Estimated by a model fitted to DFT

1. MgS(100) (Fm3̄m) with an Ir₂Si(010) (Pnma) overlayer: ML-predicted r2SCAN+rVV10 (remark: this method failed a lab check: work of separation) work of separation 0.99 J/m²
2. La₁₀Si₈O₃(101̄0) (P6/mmm) with an Al(111) (Fm3̄m) overlayer: ML-predicted r2SCAN+rVV10 work of separation 1.78 J/m²
3. interface between Cu(111) and MnP-type NiSi(210): ML-predicted r2SCAN+rVV10 (remark: this method has passed no lab check, and failed one on pairs that react) work of separation 3.12 J/m²
4. Pnma Pt2Ge3(100) on R-3m LiRhO2(0001): ML-predicted r2SCAN+rVV10 (remark: this method failed a lab check: work of separation) work of separation 0.8 J/m²